Estimates, from a fitted model

# ML-estimated modulus of rigidity [GPa]; ML-estimated enthalpy of formation ΔH_f [eV/atom]; ML-estimated bulk modulus [GPa]; ML-estimated thermal conductivity [W m⁻¹ K⁻¹]
TiNi3Ge2O9: 86 -1.9 180 4.0
Al7P8Ru9: 93 -0.74 180 10
Be3Fe4Ge3TeO12: 48.0 -2.0 120 4.0
SrY2Al2O7: 109 -3.7 180 4.0
Gd3Mg0.5Si0.9Sn0.1S7: 31.6 -1.9 69 1.0
SrVRh3S7: 33.9 -0.9 78 2.0
TaSbCr2O8: 115 -2.4 190 6.5
Y2MnSnPd2: 38.1 -0.79 90 4.8
Cd0.8Se0.2: 16.1 -0.20 44 3.1
RuSi2: 114 -0.50 200 17
Mg2Si0.44Ge0.55Bi0.009As0.001: 46.5 -0.31 54 3.6
V2CdB9Mo3: 181 -0.49 250 36
SnH2: 8.8 0.20 11 7.4
B4NP3: 156 -0.49 180 57
AsO: 11.2 -1.0 16 3.7
V0.87CoSb0.3As0.7: 75 -0.38 140 5.2